Estimates, from a fitted model

Columns: ML-estimated linear thermal expansion coefficient [10⁻⁶/K]; ML-estimated bulk modulus B [GPa]; ML-estimated volume per atom [Å³]
Ti0.0018Mn0.0028Ni0.9537Rh0.0397S1.002 13.6, 110, 14.12
Al0.236Ni0.916Sn0.8Pt0.046 12.7, 130, 16.12
W0.08Cr0.92 6.7, 180, 12.17
Rb2Cl 48.8, 8, 50.0
ZrCa4N4 11.0, 100, 16.76
H6C6N 34.0, 7.9, 9.77
Al3Sc0.3Zr0.7 [Pm-3m] 13.5, 100, 17.46
P3ClO4 27.9, 11, 18.12
Sm2Cu0.97Ba0.03O4 [I4/mmm] 12.4, 140, 13.11
Pb0.1Sn4.89Pd1.91Au3.1 15.0, 90, 21.0
Zr2TeC 9.4, 140, 17.94
Fe3Ba4KO9 12.3, 90, 16.61
NiCu2As 16.9, 130, 12.59
RhBO3 [Pnma] 5.6, 210, 8.94
Bi0.68Sb0.32 12.7, 36, 34.0
SrP3AgCd3 14.7, 60, 22.4
CoPd7 13.2, 190, 14.37
Cu4Y3K3Ge5S18 14.6, 37, 22.5
W2Tb2Sr2O9 8.6, 140, 13.62